Surrogate-model predictions

Fm-3m PbTe(100) on Fm-3m RbF(100)
functional: surrogate r2SCAN+rVV10
work of separation: 0.26 J/m²

ErMg(110)/MgPd(110)
functional: surrogate r2SCAN+rVV10
work of separation: 2.4 J/m²